Estimates for ideal, clean interfaces

Fm-3m Pd(111) on Fm-3m La(100); ML-predicted r2SCAN+rVV10; work of separation 4.2 J/m²